1. CaCuPt2O6 [Immm, No. 71]: ML-r2SCAN+U predicted band gap 0.9 eV
2. Ba2Sr3Al4Au6 [Cm, No. 8]: ML-r2SCAN predicted band gap 0.0 eV